Surrogate-model predictions

## monoclinic ZrO2, P on O's site next to interstitial Co
estimated HSE06 results
remark: shallow levels aren't counted
+8/+7 ionization level above the VBM: 0.67 eV